Surrogate-model predictions for possibly hypothetical materials (not first-principles results).

With ML-r2SCAN+rVV10, we obtain for amorphous B-Si-O (cation ratio B:Si = 73:27) (remark: a learned potential made the glass) an energy of formation of -2.65 eV atom⁻¹.